Machine-learning estimates for possibly hypothetical materials

Zr4Cd2O (Pbam), (041) surface
functional: ML-r2SCAN meta-GGA
workfunction: 3.76 eV

Ti12Nb3FeN7 (R-3m), (10-11) surface
functional: ML-DFT-LDA
workfunction: 3.90 eV

ScPt₈(411) surface (No. 139)
functional: ML-r2SCAN meta-GGA
workfunction: 5.11 eV

La₃SiO₂(001) surface (No. 71)
functional: ML-r2SCAN meta-GGA
workfunction: 2.02 eV

Ac2ZnIn (Fm-3m), (111) surface
functional: ML-r2SCAN meta-GGA
workfunction: 3.07 eV

InMnO₂(011̄5) surface (No. 166)
functional: ML-r2SCAN meta-GGA
workfunction: 3.81 eV

Ti₂CoTe(101̄) surface (No. 11)
functional: ML-r2SCAN meta-GGA
workfunction: 3.78 eV

cobalt(II) hydride(111) surface (No. 225)
functional: ML-r2SCAN meta-GGA
workfunction: 4.77 eV

Gd3As (P42/n), (110) surface
functional: ML-r2SCAN+rVV10
workfunction: 3.00 eV

Co₂BeGe₃(111) surface (No. 51)
functional: ML-r2SCAN meta-GGA
workfunction: 4.61 eV

Cu₂C(0001) surface (No. 166)
functional: ML-r2SCAN+D4
workfunction: 4.67 eV

Pd₂AgBi(100) surface (No. 51)
functional: ML-DFT (PBEsol)
workfunction: 4.52 eV